Sc6TeO12 [R-3]
functional: ML-r2SCAN meta-GGA
mean linear CTE at 300 K: 7.0 10⁻⁶/K